Surrogate-model predictions

When Ca migration by the vacancy mechanism in SiC (P63mc) (4H, on C's site, paired with a vacancy of C, charge +2) is calculated with estimated r2SCAN, the migration barrier is 5.02 eV.
We ran estimated r2SCAN on Mo diffusing interstitially in tetragonal ZrO2 (q = +2) and found that its migration barrier is 1.85 eV.
We ran surrogate r2SCAN on W diffusing interstitially in bixbyite In2O3 (q = +2) and found that its migration barrier is 1.83 eV.
When migration of the F_O–V_O pair in anatase TiO2 (q = +3) is calculated with ML-estimated HSE06, the migration barrier is 1.3 eV.